Approximate values: calculated results with some random noise added.

Approximate r2SCAN meta-GGA predicts the 3D migration energy E_m (upper bound) for Pt migration by the interstitial mechanism in La2O3 (P-3m1, hexagonal, charge +2) to be 2.90 eV.
Approximate r2SCAN meta-GGA predicts the 3D migration energy E_m (upper bound) for the P–vacancy pair moving on the Si sublattice in titanium disilicide (No. 70, C54) to be about 0.81 eV.
Method: approximate r2SCAN meta-GGA; property: 3D migration energy E_m (upper bound); structure: Niᵢ migration in yttrium oxyfluoride (No. 166, rhombohedral, q=0); value: 1.43 eV.
When Naᵢ migration in zirconium dioxide (No. 14, monoclinic, q=+1) is treated with approximate r2SCAN meta-GGA, the 3D migration energy E_m (upper bound) is 2.58 eV.
Within approximate r2SCAN meta-GGA, the 3D migration energy E_m (upper bound) for W migration by the interstitial mechanism in GaN (P63mc, wurtzite, charge +3, unpaired electrons: 1) comes to about 1.44 eV.
The table lists the approximate r2SCAN meta-GGA 3D migration energy E_m (upper bound) for Wᵢ migration in IGZO (No. 10, ordered crystalline, q=+6) (remark: In r2SCAN a form with the displaced host atom further from the guest, or the host further rearranged, lies up to 2.0 eV below the lowest compact form) as 2.77 eV.
For the 3D migration energy E_m (upper bound) for Geᵢ migration in hafnium orthosilicate (No. 141, zircon-type, q=+4) (remark: r2SCAN's barrier changed by +0.46 eV from the smaller supercell to the larger, so it may not be converged in the cell's size), the approximate r2SCAN meta-GGA value is 2.33 eV.
When Pᵢ migration in yttrium trifluoride (No. 62, orthorhombic, q=+5) (remark: 1 of the search's elastic bands or relaxations gave no result, which could hide a lower path) is treated with approximate r2SCAN meta-GGA, the 3D migration energy E_m (upper bound) is 3.52 eV.
Approximate r2SCAN meta-GGA puts the 3D migration energy E_m (upper bound) for Pdᵢ migration in germania (No. 152, α-quartz, q=0) at 0.66 eV.
The approximate r2SCAN meta-GGA number for the 3D migration energy E_m (upper bound) of Ag migration by the interstitial mechanism in GeO2 (P42/mnm, rutile, charge +2, unpaired electrons: 1) is 2.32 eV.
For Auᵢ migration in hafnia (No. 14, monoclinic, q=-1) (remark: The r2SCAN search in 96 sites also met a path whose top is at only about 1.6 eV), approximate r2SCAN meta-GGA gives the 3D migration energy E_m (upper bound) as about 3.70 eV.
For the Pt–vacancy pair moving on the Ti sublattice in titanium (No. 194, hcp), the 3D migration energy E_m (upper bound) at the approximate r2SCAN meta-GGA level of theory is 1.24 eV.
The approximate r2SCAN meta-GGA functional places the 3D migration energy E_m (upper bound) for Mnᵢ migration in aluminum oxide (No. 12, θ-phase, q=0, unpaired electrons: 3) at about 2.52 eV.
With approximate r2SCAN meta-GGA, the 3D migration energy E_m (upper bound) for Taᵢ migration in HZO (No. 7, ordered ferroelectric, q=+5) (remark: The r2SCAN search in the smaller supercell gave a path whose top lies 0.3 eV above this path's highest saddle in that same cell; r2SCAN's barrier changed by -0.65 eV from the smaller supercell to the larger, so it may not be converged in the cell's size) is 3.3 eV.
The 3D migration energy E_m (upper bound) that approximate r2SCAN meta-GGA assigns to the F–vacancy pair moving on the O sublattice in gallium(III) oxide (No. 12, β-phase, q=+1) is 4.36 eV.
In approximate r2SCAN meta-GGA, the 3D migration energy E_m (upper bound) associated with Sᵢ migration in germania (No. 136, rutile, q=+2) is about 2.4 eV.
Approximate r2SCAN meta-GGA | Znᵢ migration in aluminum oxide (No. 12, θ-phase, q=0) | 3D migration energy E_m (upper bound) | about 3.53 eV
